These calculated values have been blurred a little, so none is exact

Crystal; Symmetry; Case; Functional; Remark; ε(+/0) − Ev [eV]
orthorhombic HfO₂; Pca2₁; Y substituting for Hf paired with Si substituting for Hf; approximate HSE06 hybrid DFT; the host may rearrange around Si_Hf–Y_Hf(+1); 0.33